Approximate values from a learned model (not first-principles results):

Compound & Symmetry & Case & Method & Ionisation energy [eV] \\
\hline
αII-VO(PO4) & - & (100) face & ML-r2SCAN & 8.5 \\
SrHfSnS5 (100) surface & P21/m & - & ML-r²SCAN+rVV10 & 5.9 \\
Na2BiSbTe4 (120) surface & P21/c & - & ML-r2SCAN & 4.9 \\
dolomite-type BaSn(BO3)2 (10-14) surface & - & - & ML-r2SCAN & 6.2 \\
CrSbO4 (011) surface & C2/c & - & ML-r²SCAN+rVV10 & 6.2 \\
La2Pu2O7 (100) surface & Fd-3m & - & ML-r²SCAN+U+rVV10 & 3.7 \\
alpha-KAlH4 (001) surface & - & - & ML-r2SCAN & 6.7 \\
Ac2FeAlO6 (10-14) surface & R-3 & - & ML-r²SCAN+U & 5.8 \\
LaCaSbO (111) surface & P4/nmm & - & ML-r²SCAN+rVV10 & 3.3 \\
Li3LuNb10O28 (001) surface & Amm2 & - & ML-r2SCAN & 6.9 \\
KBi2SbTe2 (01-12) surface & P-3m1 & - & ML-r²SCAN+rVV10 & 4.4 \\
Na2Ca(PO4)F (10-2) surface & P21/c & - & ML-r2SCAN & 5.3 \\